These calculated values have been blurred a little, so none is exact

alpha-Al2O3 in R-3c, C on Al's site next to a vacancy of Al | approximate HSE06 (remark: C_Al–v_Al(-4) may not be converged; v_Al can rearrange into a lower defect) | binding energy (positive if they attract) (C_Al(-1) + v_Al(-3) → C_Al–v_Al(-4)): -0.33 eV
orthorhombic hafnium oxide HfO2 in Pca21, No. 29, interstitial P (P(i)) diffusion, polar orthorhombic, -1 charge state | approximate HSE06 | migration barrier (along [1 0 0]): 0.58 eV